A fitted model's guesses for known or invented materials (not first-principles results)

crystal, space group, theory, plasma energy [eV]
CoPt3, P4/mmm, ML-r²SCAN, 7.05